Estimates for ideal, clean interfaces

- film of YSi2 (11-20) (P6/mmm) on CrSb (10-10) (P6_3/mmc): surrogate r2SCAN+rVV10 work of interfacial separation 1.27 J/m^2
- film of NbGe2 (0001) (P6_222) on Ag2BaSnSe4 (010) (I222): surrogate r2SCAN+rVV10 (remark: this method failed a lab check: work of separation) work of interfacial separation 1.14 J/m^2
- P-3m1 La2O3(0001) on R-3m TlBiS2(0001): surrogate r2SCAN+rVV10 work of interfacial separation 0.32 J/m^2
- film of WC (10-10) (P-6m2) on RbSmSe2 (10-14) (R-3m): surrogate r2SCAN+rVV10 (remark: this method failed a lab check: work of separation) work of interfacial separation 0.9 J/m^2
- film of YMg (110) (Pm-3m) on MnPt (101) (P4/mmm): surrogate r2SCAN+rVV10 work of interfacial separation 2.95 J/m^2
- film of CuAl (10-1) (C2/m) on PdSi (101) (Pnma): surrogate r2SCAN+rVV10 work of interfacial separation 2.66 J/m^2
- film of TiC (100) (Fm-3m) on Zr2Si (001) (I4/mcm): surrogate r2SCAN+rVV10 work of interfacial separation 3.8 J/m^2
- film of Co (111) (Fm-3m) on Ba2MgWO6 (111) (Fm-3m): surrogate r2SCAN+rVV10 (remark: this method failed a lab check: work of separation) work of interfacial separation 0.83 J/m^2
- film of CoAl (110) (Pm-3m) on Sc4C3 (110) (I-43d): surrogate r2SCAN+rVV10 (remark: this method failed a lab check: work of separation) work of interfacial separation 2.49 J/m^2
- film of LaTe (100) (Fm-3m) on Fe2B (001) (I4/mcm): surrogate r2SCAN+rVV10 work of interfacial separation 1.97 J/m^2
- Pnma NiSi(001) on Fm-3m CaF2(111): surrogate r2SCAN+rVV10 (remark: this method failed a lab check: work of separation) work of interfacial separation 0.61 J/m^2
- Pm-3m TbHg(100) on P4/mbm V3B2(100): surrogate r2SCAN+rVV10 work of interfacial separation 3.69 J/m^2